Q: What does ML-r2SCAN give for crystalline Sc3Zr on amorphous HfO2 (remark: a learned potential made the glass)?
A: The W_sep (unrelaxed) is 4.42 J m⁻².

Q: What does ML-r2SCAN give for the Bi3Sr/amorphous HfO2 interface, interfacial oxygen 2 nm⁻² (remark: a learned potential made the glass)?
A: The W_sep (unrelaxed) is 2.17 J m⁻².

Q: What does ML-r2SCAN give for ScW on amorphous Al2O3 with 7 O/nm² between them (remark: a learned potential made the glass)?
A: The W_sep (unrelaxed) is 2.75 J m⁻².

Task: estimate the ML-r2SCAN result for the AuOs/amorphous HfO2 interface, interfacial oxygen 7 nm⁻² (remark: a learned potential made the glass).
Answer: W_sep (unrelaxed) 2.38 J m⁻²